Surrogate-model predictions

MoO2(010) (tugarinovite structure) covered by Cd(0001); surrogate r²SCAN+rVV10 (remark: this method has passed no lab check, and failed one on pairs that react); work of interfacial separation per unit area: 0.65 J m⁻²